formula  space group  case  method  remark  result
Na2I3  P4/nmm  -  ML-r2SCAN+D4  -  estimated Eg 1.15 eV
Rb2Be2O3  P3, No. 143  -  ML-DFT (r2SCAN)  -  hole mass 5.9 m_e
Tl5Cd14Te40Pb21  P2/m  -  ML-DFT (r2SCAN)  -  room-temperature resistivity 128 uOhm cm
LiNbO3(11−20)/Cu(111) interface  -  -  ML-r2SCAN+rVV10  this method failed a lab check  work of separation W_sep 0.87 J/m^2
HfNiSb  Pnma, No. 62  -  ML-DFT (r2SCAN)  -  plasma frequency 2.94 eV
Hf2Cu on diamond(001)  -  -  ML-DFT (r2SCAN)  -  energy per unit interface area 2.62 J/m^2
Fe5Ni15Sb4Ir12(110) surface  P4/mmm, No. 123  -  ML-RPBE  -  CO adsorption energy using the revised PBE functional of Hammer, Hansen and Nørskov -1.83 eV
chalcopyrite MgGeAs2  -  point defect Fe_Ge  an ML model of the study of a defect (r2SCAN, against HSE06's band edges)  further charges may be stable  ΔHf of the defect at EF = E_VBM + Eg/2 in its most favorable growth limit 1.43 eV
Zn5Mg2Fe2  Cmce, No. 64  -  ML-DFT (r2SCAN)  -  estimated Eg 0.00 eV
NSi(110) surface  I41/amd, No. 141  -  an ML model of the study of adsorption in HSE06 (starting from r2SCAN's structures)  -  E_ads of CO (HSE06) -0.92 eV
BaSrFe2O6(101) surface  P4/mmm, No. 123  -  ML-DFT (r2SCAN)  -  surface formation energy 1.07 J/m^2
lanthanum scandium oxide glass (La0.72Sc0.28O1.5)  -  -  ML-r2SCAN+rVV10  a learned potential made the glass  Young's modulus of elasticity 88 GPa
Zr3Ge8Mo9  I4/m, No. 87  -  ML-DFT (r2SCAN)  -  room-temperature resistivity 96 uOhm cm
amorphous As15Si13Sb17Te55  -  -  ML-r2SCAN with HSE06's shift  a learned potential made the glass; this method failed a lab check  estimated optical band gap Eg from the Tauc plot 0.85 eV
In0.1875Al0.125Ga0.6875As/AlP0.25As0.75 heterostructure grown on GaAs(001)  -  -  ML-HSE06+SOC  this method failed a lab check  CBM of AlAs0.75P0.25 relative to In0.1875Al0.125Ga0.6875As 0.04 eV
Cs4HgP2S8  P-1, No. 2  -  ML-hybrid DFT (HSE06)  -  estimated Eg 3.29 eV
Ge12H18Y6O  C2/c, No. 15  -  ML-r2SCAN+rVV10  -  hole mass 0.91 m_e
Y3Cu3Sb4  I-43d, No. 220  point defect Ru_Sb  ML-hybrid DFT (HSE06)  further charges may be stable  (0/−) level relative to the valence band maximum 0.26 eV
Zr2SiMoN5  P1, No. 1  -  ML-r2SCANh  -  static relative permittivity 25.4
V solute in Al at 400 K  -  -  ML-DFT (r2SCAN)  -  free energy of solute segregation to grain boundaries -0.24 eV
Er5Ga3 on AlGaN2(0001)  -  -  ML-DFT (r2SCAN)  -  energy per unit interface area -0.18 J/m^2
HgOs2O6  P-31m, No. 162  -  ML-DFT (r2SCAN)  -  hole mass 1.26 m_e
NaScO2  R-3m  -  ML-r2SCAN+rVV10  -  me* 1.13 m_e
GaAs0.625P0.375/AlP on GaAs0.125P0.875(001)  -  -  ML-HSE06+SOC  this method failed a lab check  VBM of GaAs0.625P0.375 relative to AlP 1.08 eV